KBaCl3 (Pnma) by ML-r2SCAN+rVV10 → cohesive energy 4.1 eV/atom